Estimates for ideal, clean interfaces

I4/mmm TiGa3 (001) on a R-3m SrCN2 (11-20) substrate | ML-estimated r2SCAN+rVV10 (remark: this method failed a lab check: work of separation) | work of separation 1 J/m^2
Fm-3m Ag (111) on a P63/mmc Na3As (10-10) substrate | ML-estimated r2SCAN+rVV10 (remark: this method failed a lab check: work of separation) | work of separation 0.7 J/m^2
Pbam Ti9Se2(010) on I4/mmm In(110) | ML-estimated r2SCAN+rVV10 | work of separation 1.8 J/m^2
P63/mmc Na3P (0001) on a P42/nmc ZrO2 (001) substrate | ML-estimated r2SCAN+rVV10 | work of separation 0.7 J/m^2
Pm-3n V3Sb(100) on P41212 SiO2(100) | ML-estimated r2SCAN+rVV10 (remark: this method failed a lab check: work of separation) | work of separation 2.7 J/m^2
Pnma BaH2 (100) on a Pmc21 InGaN2 (100) [wurtzite (11-20)] substrate | ML-estimated r2SCAN+rVV10 | work of separation 2 J/m^2
R-3 NiTiO3 (0001) on a P63/mmc Li3P (10-10) substrate | ML-estimated r2SCAN+rVV10 | work of separation 1.7 J/m^2
Fm-3m LaSb (100) on a P63/mmc Pt2Si3 (0001) substrate | ML-estimated r2SCAN+rVV10 | work of separation 1.9 J/m^2
Fm-3m ScN (100) on a Fm-3m KF (100) substrate | ML-estimated r2SCAN+rVV10 | work of separation 0.3 J/m^2
In (101) bonded to N-terminated ε-Fe2N-type Ta2N (11−21) | ML-estimated r2SCAN+rVV10 (remark: this method has passed no lab check, and failed one on pairs that react) | work of separation 1.1 J/m^2
Pm-3m LaSn3 (111) on a P63/mmc WS2 (0001) substrate | ML-estimated r2SCAN+rVV10 (remark: this method failed a lab check: work of separation) | work of separation 0.5 J/m^2
Fm-3m Rb2Te(110) on P21/c As2Se3(010) | ML-estimated r2SCAN+rVV10 | work of separation 0.4 J/m^2